Estimated by a model fitted to DFT

surrogate r2SCAN run on SiC (F-43m), N_C + V_C complex in the 0 charge state, 3C finished: migration energy = 3.85 eV
ML-predicted HSE06 run on ZrO2 (P42/nmc), interstitial Au atom [+1], tetragonal finished: migration barrier = 1.5 eV